# Approximate values from a learned model for materials that may not exist (not calculations)

Calculations on the point defect Y_i in LaY3Hf2Ta2N10 in Pcca with ML-DFT-HSE06 (remark: further charges may be stable) yield a transition level above valence band (0/-1) of 1.66 eV.
With ML-r2SCAN+rVV10, we obtain for Ca2Mg14ZrSn7O32 in P21 (temperature: 300) a mean lattice thermal conductivity with one isotope of each element at 300 K by the Boltzmann equation in r2SCAN of 6.7 W/(m K).